Estimates from a network trained on simulations for real and hypothetical materials (not simulated directly).

| crystal | symmetry | functional | remark | dE_g/dP [meV/GPa] |
|---|---|---|---|---|
| ordered Hg$_{0.5}$Zn$_{0.5}$Se | Pna2$_{1}$, #33 | ML-r2SCAN+rVV10 | - | 43 |
| C5H12CuBrN2P | P-1 | ML-r2SCAN+rVV10 | - | 44 |
| F$_{6}$O$_{4}$PbZr$_{3}$ | Fm$\bar{3}$m, #225 | ML-DFT (r2SCAN) | - | -13 |
| Al3SbP2 | C2 | ML-DFT (r2SCAN) | - | -26 |
| BaO$_{12}$Sb$_{2}$SrTa$_{2}$ | Pbam, #55 | ML-DFT (r2SCAN) | - | 47 |
| Mn$_{2}$GaY$_{3}$S$_{8}$ (manganese gallium yttrium sulfide) | R$\bar{3}$m, #166 | ML-DFT (r2SCAN) | - | -23 |
| GeSe | Fm$\bar{3}$m, #225 | ML-r2SCAN+rVV10 | - | -68 |
| Ga$_{2}$MgO$_{6}$Sr$_{2}$ | I4/m, #87 | ML-DFT (r2SCAN) | - | 37 |
| Rb$_{3}$Tl$_{2}$Cl$_{9}$ (rubidium thallium chloride) | R$\bar{3}$c, #167 | ML-r2SCAN+rVV10 | - | -40 |
| VIn$_{31}$P$_{32}$ (vanadium indium phosphide) | P$\bar{4}$3m, #215 | ML-r2SCAN+rVV10 | - | 39 |
| La$_{3}$IrO$_{7}$ (lanthanum iridium oxide) | P2$_{1}$/m, #11 | ML-DFT (r2SCAN) | - | -7 |
| C$_{10}$H$_{16}$Li$_{3}$N$_{10}$Zn | P$\bar{1}$, #2 | ML-r2SCAN+rVV10 | - | -21 |
| CrFO$_{4}$Se | C2/c, #15 | ML-r2SCAN+U | - | 29 |
| K$_{6}$ZnS$_{4}$ (potassium zinc sulfide) | P6$_{3}$mc, #186 | ML-DFT (r2SCAN) | - | 66 |
| Ni3V2O8 | P21/c | ML-DFT (r2SCAN) | - | -10 |
| As$_{2}$Li$_{3}$NbNi$_{3}$O$_{12}$ | P2$_{1}$, #4 | ML-r2SCAN+U | - | -7 |
| YMnO$_{4}$ (yttrium manganese oxide) | I4$_{1}$/a, #88 | ML-r2SCAN+U | - | 2 |
| F$_{12}$H$_{22}$N$_{20}$O$_{4}$S$_{4}$Sn$_{2}$ | P$\bar{1}$, #2 | ML-r2SCAN+rVV10 | - | -16 |
| Cu$_{2}$VMn$_{3}$F$_{8}$ (copper vanadium manganese fluoride) | P4$_{3}$32, #212 | ML-r2SCAN+U | - | 14 |
| C$_{6}$H$_{11}$Cl$_{3}$O$_{3}$ | P2$_{1}$, #4 | ML-r2SCAN+rVV10 | - | -21 |
| Ge$_{2}$K$_{3}$Nb$_{3}$O$_{13}$ | P$\bar{6}$2m, #189 | ML-DFT (r2SCAN) | - | 37 |
| AsCaKO$_{4}$ | Cmcm, #63 | ML-DFT (r2SCAN) | - | 56 |
| AlCu$_{2}$KNb$_{2}$O$_{9}$ | R3m, #160 | ML-DFT (r2SCAN) | - | 0 |
| AgZnScTe$_{3}$ (silver zinc scandium telluride) | Cm, #8 | ML-r2SCAN+rVV10 | - | -38 |
| SrPdF$_{6}$ (strontium palladium fluoride) | R$\bar{3}$, #148 | ML-DFT (r2SCAN) | - | -17 |
| C$_{14}$H$_{24}$Sm$_{2}$F$_{4}$O$_{4}$S$_{4}$ | P$\bar{1}$, #2 | ML-r2SCAN+rVV10 | 4f levels left out | -41 |
| Ca2Y3O8 | C2/m | ML-DFT (r2SCAN) | - | -5 |
| Br$_{3}$H$_{12}$N$_{2}$S$_{12}$Sb | P$\bar{1}$, #2 | ML-r2SCAN+rVV10 | - | -70 |
| C14H11CsO4 | P-1 | ML-r2SCAN+rVV10 | - | -109 |
| Be$_{4}$CdHg$_{2}$SeTe$_{6}$ | I$\bar{4}$, #82 | ML-r2SCAN+rVV10 | - | 27 |
| V$_{2}$CrWO$_{6}$ (vanadium chromium tungsten oxide) | P$\bar{1}$, #2 | ML-r2SCAN+U | - | -6 |
| K8Si3GeF24 | P-1 | ML-DFT (r2SCAN) | - | 105 |